These calculated values have been blurred a little, so none is exact

{"formula": "wurtzite BeO", "sg": "P63mc", "case": "B substituting for Be and B occupying one Be site on neighbouring sites", "xc": "approximate HSE06", "neutral complex dissociation energy [eV]": 2.72}
{"formula": "corundum (Al2O3)", "case": "Cu_i interstitial beside N substituting for O", "xc": "approximate HSE06", "remark": "N_O–Cu_i(+5) may not be converged", "ε(+5/+3) referenced to the valence band edge [eV]": 0.17}
{"formula": "diamond cubic Si", "sg": "Fd-3m", "case": "Sb at a site normally held by Si paired with the Au-on-Si substitution at nearest-neighbour distance", "xc": "approximate HSE06", "stabilization energy of the pair in Au_Si(-1) + Sb_Si(+1) + e⁻ → Au_Si–Sb_Si(-1) [eV]": 0.82}
{"formula": "crystalline InGaZnO4, with Ga and Zn ordered in rows", "case": "Mg on Zn's site next to interstitial H", "xc": "approximate HSE06", "pair binding energy (Mg_Zn(0) + H_i(+1) → Mg_Zn–H_i(+1)) [eV]": -0.22}
{"formula": "baddeleyite-type HfO2", "case": "Ti_Hf-H_i pair", "xc": "approximate HSE06", "0/-2 thermodynamic level (from VBM) [eV]": 4.7}
{"formula": "β-Ga2O3", "case": "Li_Ga-Li_i complex", "xc": "approximate HSE06", "+1/0 level, VBM-referenced [eV]": 0.82}
{"formula": "2H-WS2", "sg": "P63/mmc", "case": "nearest-neighbor pair of a H interstitial and O on the S site", "xc": "approximate HSE06", "remark": "at or just beyond a band edge in HSE06", "thermodynamic 0/-1 level above the valence band [eV]": 1.81}
{"formula": "rutile SnO2", "sg": "P42/mnm", "case": "complex of substitutional Ta on the Sn site and a single Ga atom replacing Sn at nearest-neighbour separation", "xc": "approximate HSE06", "binding energy with the Fermi level at the conduction band's bottom [eV]": 0.49}
{"formula": "3C-SiC", "sg": "F-43m", "case": "B_C-B_Si pair", "xc": "approximate HSE06", "pair binding energy for a Fermi level at mid-gap [eV]": 0.91}
{"formula": "Cu2O", "sg": "Pn-3m", "case": "interstitial W diffusion, cuprite, charge +2", "xc": "approximate r2SCAN", "remark": "At the lowest form or the saddle a carrier is only weakly bound, and spreads over much of the supercell; The lowest form's or the saddle's largest moves, in the smaller cell and then in HSE06, add up to over 0.8 Å, so HSE06's value is less sure", "migration energy (in all three dimensions) [eV]": 1.43}
{"formula": "Y2O3", "sg": "Ia-3", "case": "migration of interstitial Na, bixbyite, charge +1", "xc": "approximate HSE06", "kinetic barrier to long-range diffusion (in all three dimensions) [eV]": 0.78}
{"formula": "TiSi2", "case": "He(i), C54", "xc": "approximate r2SCAN", "migration enthalpy (in all three dimensions) [eV]": 0.7}
{"formula": "wurtzite GaN", "case": "S in place of one N atom beside C in place of one N atom", "xc": "approximate HSE06", "E(+1/0) − E_VBM [eV]": 1.1}
{"formula": "zinc-blende InP", "case": "Ta(i) in the +4 charge state, unpaired electrons: 1", "xc": "approximate r2SCAN", "migration barrier (in all three dimensions) [eV]": 1.72}
{"formula": "CdTe", "sg": "F-43m", "case": "W atom at an interstitial site carrying total charge +1, zinc-blende, unpaired electrons: 3", "xc": "approximate r2SCAN", "remark": "The search reached its limit of time before it had tried every likely hop, so a lower path is likelier than usual; If the spin changes on the way, to 5 unpaired electrons, the barrier in r2SCAN could be as low as 0.75 eV", "migration enthalpy (in all three dimensions) [eV]": 0.59}
{"formula": "rhombohedral LaAlO3", "case": "Hf at a site normally held by Al and a vacancy left by a missing Al atom on neighbouring sites", "xc": "approximate HSE06", "E_B (neutral) [eV]": 4.02}
{"formula": "bulk hexagonal BN", "case": "nearest-neighbor pair of substitutional oxygen on the nitrogen sublattice and nitrogen in place of one boron atom", "xc": "approximate HSE06", "remark": "some electrons of N_B–O_N(-2) may be the host's own", "distance of the -1/-2 level below the conduction band [eV]": 0.77}
{"formula": "cubic diamond (C)", "case": "one B atom in place of a host C atom with substitutional Mg on the C site as its nearest neighbour", "xc": "approximate HSE06", "thermodynamic -1/-2 level above the valence band [eV]": 4.07}
{"formula": "cubic Sc2O3", "sg": "Ia-3", "case": "Si substituting for Sc as a nearest neighbour of one Si atom in place of a host Sc atom", "xc": "approximate HSE06", "transition level above valence band (+3/+2) [eV]": 0.73}
{"formula": "AlN", "sg": "P63mc", "case": "Ge migration by the interstitial mechanism, wurtzite, charge 0", "xc": "approximate HSE06", "migration barrier (within the (0 0 1) plane) [eV]": 1.03}
{"formula": "α-quartz SiO2", "case": "C on the Si site paired with an extra, interstitial Cu atom", "xc": "approximate HSE06", "remark": "C_Si–Cu_i can rearrange into a lower defect", "+1/0 thermodynamic level (from VBM) [eV]": 4.75}
{"formula": "In2O3", "case": "Br_i carrying total charge -1, bixbyite", "xc": "approximate r2SCAN", "remark": "In r2SCAN a form with the displaced host atom further from the guest, or the host further rearranged, lies up to 0.3 eV below the lowest compact form", "migration barrier (in all three dimensions) [eV]": 1.99}
{"formula": "SiGe", "sg": "F-43m", "case": "diffusing Fe interstitials in charge state 0, ordered zinc-blende, unpaired electrons: 2", "xc": "approximate HSE06", "remark": "The search reached its limit of time before it had tried every likely hop, so a lower path is likelier than usual", "long-range migration barrier (in all three dimensions) [eV]": 1.64}
{"formula": "monoclinic ZrO2", "case": "one Cl atom in place of a host O atom immediately neighbouring the Nb-on-Zr substitution", "xc": "approximate HSE06", "defect-pair binding energy for Cl_O(+1) + Nb_Zr(-1) → Cl_O–Nb_Zr(0) [eV]": 0.92}